Rough figures, taken from calculations and perturbed at random.

If approximate HSE06 is used for a vacancy on the As sublattice neighboring a H interstitial in zinc-blende gallium arsenide (No. 216) (remark: v_As–H_i can rearrange into a lower defect; v_As can rearrange into a lower defect), the resulting Eb for neutral defects (energy cost of separating the pair) is about 2.89 eV.
Approximate HSE06 puts the Eb for neutral defects (energy cost of separating the pair) for Ga at the Ge position neighboring N at the O position in rutile germanium dioxide (No. 136) at 0.2 eV.
According to approximate HSE06, the Eb for neutral defects (energy cost of separating the pair) for F on O's site next to Sr on Hf's site in HfO2 (Pca21) equals 4.48 eV.
If approximate HSE06 is used for Sn at the Ga position neighboring Zr at the Ga position in β-gallium oxide, the resulting Eb for neutral defects (energy cost of separating the pair) is about -0.21 eV.
Checked the approximate HSE06 Eb for neutral defects (energy cost of separating the pair) for N at the S position neighboring P at the S position in molybdenite (molybdenum disulfide) (No. 194) and got 0.85 eV.
The approximate HSE06 number for the Eb for neutral defects (energy cost of separating the pair) of substitutional B neighboring a Na interstitial in c-silicon is 1.29 eV.
As for As on Si's site next to C on Si's site in diamond cubic Si (Fd-3m), the Eb for neutral defects (energy cost of separating the pair) with approximate HSE06 comes out at -0.54 eV.
Next is F at the S position neighboring a H interstitial in 2H-molybdenum disulfide, where approximate HSE06 puts the Eb for neutral defects (energy cost of separating the pair) at about 1.52 eV.
Entry for substitutional Ga neighboring substitutional Pt in silicon-I: approximate HSE06 Eb for neutral defects (energy cost of separating the pair) = 1.8 eV.
Turning to C on Ge's site next to Sn on Ge's site in diamond-cubic Ge (Fd-3m), the approximate HSE06 Eb for neutral defects (energy cost of separating the pair) amounts to -0.03 eV.
Next is Hf at the Al position neighboring a vacancy on the Al sublattice in rhombohedral lanthanum aluminate (No. 167), where approximate HSE06 puts the Eb for neutral defects (energy cost of separating the pair) at 4.22 eV.
The table lists the approximate HSE06 Eb for neutral defects (energy cost of separating the pair) for Mg at the Al position neighboring a vacancy on the Al sublattice in theta-alumina (remark: Mg_Al–v_Al can rearrange into a lower defect) as 0.0 eV.
With approximate HSE06, the Eb for neutral defects (energy cost of separating the pair) for C on Si's site next to Ga on Si's site in 4H-SiC (P63mc) is 0.43 eV.
The entry for C on S's site next to Nb on Mo's site in 2H-MoS2 (P63/mmc) records the approximate HSE06 Eb for neutral defects (energy cost of separating the pair) as -0.1 eV.
